Approximate values from a learned model for known or invented materials (not simulated directly).

Mg2PtGa [P21/m] by ML-DFT (r2SCAN) -> predicted E$_g$ 0.00 eV